Estimated by a model fitted to DFT

Fddd TiSi2(010)/P6_3/mmc Nd(0001) interface
functional: estimated r2SCAN+rVV10
work of separation: 2.6 J/m²

Pm-3m BaMoO3(111)/P4_132 Mo3Al2C(100) interface
functional: estimated r2SCAN+rVV10
work of separation: 3.38 J/m²